Machine-learning estimates, not calculations

When P-3m1 PtSe2(0001) on P63mc Ru7B3(0001) is calculated with surrogate r2SCAN+rVV10, the work of separation per unit area is 2.22 J/m².
When F-43m GaP(110) on Fd-3m C(100) is calculated with surrogate r2SCAN+rVV10, the work of separation per unit area is 3.61 J/m².
When P-6m2 NbN(10-10) on P42/nmc HfO2(001) is calculated with surrogate r2SCAN+rVV10 (remark: this method failed a lab check: work of separation), the work of separation per unit area is 0.8 J/m².
When a Fm-3m Au(100)/P63/mmc NiAs(10-10) stack is calculated with surrogate r2SCAN+rVV10, the work of separation per unit area is 1.82 J/m².
We ran surrogate r2SCAN+rVV10 on a Fm-3m Cu(111)/Cmcm Ca3VN3(010) stack (remark: this method failed a lab check: work of separation) and found that its work of separation per unit area is 1.28 J/m².
When a F-43m InP(100)/Fm-3m SnF3(100) stack is calculated with surrogate r2SCAN+rVV10, the work of separation per unit area is 0.74 J/m².
When a C2/m CuAl(11-2)/Fm-3m Ir(111) stack is calculated with surrogate r2SCAN+rVV10, the work of separation per unit area is 4.46 J/m².
When a Fm-3m TbAs(100)/Pm-3m ScPt3(110) stack is calculated with surrogate r2SCAN+rVV10, the work of separation per unit area is 2.75 J/m².
We ran surrogate r2SCAN+rVV10 on a Pm-3m CuAu3(110)/P-4m2 Si3Ge(112) [diamond structure (110)] stack (remark: this method failed a lab check: work of separation) and found that its work of separation per unit area is 2.69 J/m².
When a R-3m PtCoO2(01-12)/P41212 TeO2(110) stack is calculated with surrogate r2SCAN+rVV10 (remark: this method failed a lab check: work of separation), the work of separation per unit area is 0.79 J/m².
We ran surrogate r2SCAN+rVV10 on P-3m1 SrZn2As2(10-11) on I-42d AgGaSe2(110) and found that its work of separation per unit area is 0.48 J/m².
When a Fd-3m Fe3O4(111)/Im-3m Na(110) stack is calculated with surrogate r2SCAN+rVV10, the work of separation per unit area is 1.76 J/m².
We ran surrogate r2SCAN+rVV10 on a Pm-3m TiIr3(100)/Pm-3m Pd3Sn(100) stack and found that its work of separation per unit area is 5.52 J/m².
We ran surrogate r2SCAN+rVV10 on Cr(110) on MgTiO3(0001) (ilmenite structure) (remark: this method failed a lab check: a work of adhesion's change between two substrates) and found that its interface separation energy is 1.01 J/m².
When Fm-3m GeTe(100) on I4/mmm Sr2ZnN2(001) is calculated with surrogate r2SCAN+rVV10, the work of separation per unit area is 0.61 J/m².
When a Ce(111) coating on MnP-type PtSi(111) is calculated with surrogate r2SCAN+rVV10 (remark: this method has passed no lab check, and failed one on pairs that react), the interface separation energy is 3.2 J/m².
We ran surrogate r2SCAN+rVV10 on a Pm-3m Ti3AlN(110)/P63mc CdS(11-20) stack (remark: this method failed a lab check: work of separation) and found that its work of separation per unit area is 2.7 J/m².
When a Cmce LaOS(201)/Fm-3m ZrO2(111) stack is calculated with surrogate r2SCAN+rVV10, the work of separation per unit area is 1.07 J/m².
We ran surrogate r2SCAN+rVV10 on a P42/nmc Nb4O5(100)/P21/c LaTaO4(100) stack (remark: this method failed a lab check: work of separation) and found that its work of separation per unit area is 1.72 J/m².
When a P63/mmc WS2(0001)/I41/amd SrCu2O2(100) stack is calculated with surrogate r2SCAN+rVV10, the work of separation per unit area is 0.66 J/m².
When a P4/nmm PrOI(001)/F-43m BP(110) stack is calculated with surrogate r2SCAN+rVV10, the work of separation per unit area is 0.21 J/m².
When a C2/c ZnSiO3(100)/Fm-3m K2S(111) stack is calculated with surrogate r2SCAN+rVV10, the work of separation per unit area is 1.19 J/m².
When a Fd-3m ScNi2(100)/I4/mmm Ba2ZrS4(101) stack is calculated with surrogate r2SCAN+rVV10 (remark: this method failed a lab check: work of separation), the work of separation per unit area is 1.45 J/m².
We ran surrogate r2SCAN+rVV10 on a CuPd(110) coating on orthorhombic perovskite-type SrSnO3(001) (remark: this method failed a lab check: a work of adhesion's change between two substrates) and found that its interface separation energy is 1.51 J/m².
When a C2/m BaBiO3(111)/R-3m RbTbSe2(10-14) stack is calculated with surrogate r2SCAN+rVV10, the work of separation per unit area is 0.89 J/m².
When a Ca(001) coating on SiO2(100) (rutile type) is calculated with surrogate r2SCAN+rVV10 (remark: this method failed a lab check: a work of adhesion's change between two substrates), the interface separation energy is 0.86 J/m².
When Fddd Sc2Te3(001) on Fd-3m ZnGa2O4(110) is calculated with surrogate r2SCAN+rVV10, the work of separation per unit area is 1.17 J/m².
We ran surrogate r2SCAN+rVV10 on an I4/mcm Ta2Ni(110)/P63mc KSnAs(10-10) stack (remark: this method failed a lab check: work of separation) and found that its work of separation per unit area is 2.54 J/m².
When a P63/mmc Ti2AlN(0001)/Pnma CsPbBr3(010) stack is calculated with surrogate r2SCAN+rVV10 (remark: this method failed a lab check: work of separation), the work of separation per unit area is 2.02 J/m².
When a Pbcn Mo2C(101)/P42/mnm CrO2(110) stack is calculated with surrogate r2SCAN+rVV10, the work of separation per unit area is 2.92 J/m².
We ran surrogate r2SCAN+rVV10 on a Ccce AuSn4(001)/I41/amd YSi2(103) stack and found that its work of separation per unit area is 1.05 J/m².
We ran surrogate r2SCAN+rVV10 on a P41212 SiO2(101)/P63mc CdSe(0001)A stack and found that its work of separation per unit area is 1.39 J/m².